compound, theory, remark, density [g/cm3]
amorphous Si73Ir21Ti6 oxide, ML-r2SCAN+rVV10, a learned potential made the glass, 3.30
amorphous Ti85Cu15 oxide, ML-r2SCAN+rVV10, a learned potential made the glass, 4.14